{"formula": "TlNbS3", "sg": "P21/c", "xc": "ML-r2SCAN+rVV10 and r2SCAN", "highest polar LO phonon frequency [1/cm]": 431}
{"formula": "CdSrRbCl5", "sg": "C2/c, No. 15", "xc": "ML-r2SCAN+rVV10", "electron effective mass mn* (density of states) [m_e]": 0.5}
{"formula": "IrCoLa", "sg": "Imma, No. 74", "xc": "ML-r²SCAN", "lowest plasmon energy [eV]": 13}
{"formula": "Pnma Sb2S3(100) on F-43m ZnTe(111)A, fit 4", "xc": "ML-r2SCAN+rVV10", "dipole potential step across the interface [eV]": -0.6}
{"formula": "Ag2CaRaP2", "sg": "P-3m1, No. 164", "xc": "ML-r2SCAN shifted to the HSE06 gap", "n(E ⊥ c) at 589 nm": 4.2}
{"formula": "GaZn3B6AsO12", "sg": "R3m, No. 160", "xc": "ML-HSE", "electronic contribution to the polarizability [Å³ per formula unit]": 24}
{"formula": "BiSn2ZrBa", "sg": "Imm2, No. 44", "xc": "ML-r2SCAN+rVV10", "SOC-corrected cohesive energy [eV per atom]": 3.9}
{"formula": "Ra2BaOsO6", "sg": "I4/m", "xc": "ML-r²SCAN", "ρ·λ [×10⁻¹⁶ Ω m²]": 67}